Crystal	Symmetry	Functional	Shear modulus of elasticity [GPa]
Zn6Ir2Mg	R-3m	ML-r2SCAN	57